Estimates, from a fitted model

Columns: ML-estimated atomic volume [Å³]; ML-estimated bulk modulus [GPa]; ML-estimated enthalpy of formation [eV/at.]; ML-estimated highest phonon frequency [cm⁻¹]; ML-estimated Debye temperature [kelvins]
Na2Pd3C, 15.7 82 -0.12 736 229
ZnHg3Ru4O12, 11.8 199 -1.0 684 341
LiCrH6C4N2F4, 10.4 19.1 -0.9 2909 347
GaHf4S8, 21 80 -1.6 394 266
CeTa2Si2C, 16.7 156 -0.70 638 347
Li0.02K0.98NO3, 15.6 16.7 -1.0 1419 248
AgYbAs2O7, 13.6 82 -1.9 957 335
SrP2H2O5, 13.0 37.9 -2.2 2034 349